Predictions of a model fitted to DFT for known or invented materials (not calculations).

ML-HSE06 predicts that Rb3Al3PaS8 [R-3m] has a predicted Eg of 2.2 eV. ML-r2SCAN+rVV10 with HSE06 band edges gives cubic LaNi2(111) on an orthorhombic Si2CN4(100) substrate (remark: this method failed a lab check) a Schottky barrier height for electrons of 2.7 eV. ML-r2SCAN+rVV10 gives the (100) facet of Os3Ca7O2 [No. 139] a vacuum work function of 2.6 eV. ML-r2SCAN+rVV10 predicts that amorphous Si97Sc3 oxynitride with 83% N (remark: a learned potential made the glass) has a dens. of 3.0 g/cm³. ML-r2SCAN+rVV10 with HSE06 band edges gives Al(001) on top of ZrO2(210) (polar orthorhombic hafnia structure) a Schottky barrier height for electrons of 1.3 eV. ML-HSE06 gives C12H8Br2O4S2 [No. 15] (remark: without LO-TO splitting) a highest-frequency Γ mode without LO–TO splitting of 3072 cm⁻¹. ML-HSE06 predicts that the (0001) facet of calcium titanium phosphate [No. 148] (from the bulk band edges) has an ionization potential (IP) of 9.3 eV. ML-r2SCAN+rVV10 predicts that 1L-PtSe2 supported on Td-MoTe2 has a work per unit area to rigidly separate the interface of 0.3 J m-2. ML-r2SCAN+rVV10 gives the (10-11) facet of ScGeSe [No. 164] a specific surface energy of 0.7 J m-2. ML-r²SCAN gives LaB9 [P-3m1] a plasma energy ħω_p of 4.1 eV. ML-r2SCAN+rVV10 gives Rb2GeP2 [No. 72] (temperature: 300) a mean κ_lat at room temperature with no phonon–isotope scattering (r2SCAN phonon BTE) of 1.6 W/(m·K). ML-r2SCAN+rVV10 gives ReFr2I6 [No. 225] a bulk modulus of 13 GPa. ML-HSE06+SOC predicts that InAs/Zn0.625Mg0.375Se0.25Te0.75 on GaSb(110) (remark: this method failed a lab check) has a band offset VBM(InAs) − VBM(Zn0.625Mg0.375Se0.25Te0.75) of 0.5 eV. ML-HSE06 predicts that AlTlS2 [No. 140] has a predicted Eg of 1.4 eV. ML-HSE06 predicts that As vacancy in ZnInGeAs3 [C2221] (remark: further charges may be stable) has a (+1/0) thermodynamic transition level above the valence band edge of 0.4 eV. ML-r²SCAN gives P in Cu at 550 K a grain boundary segregation free energy of -0.9 eV.